{"formula": "In2CoSi2", "sg": "P4/mbm", "xc": "ML-r2SCAN meta-GGA", "ωp [eV]": 4.21}
{"formula": "MgZnPdO4", "sg": "Imma", "xc": "ML-r2SCAN meta-GGA", "effective hole mass [m_e]": 2.03}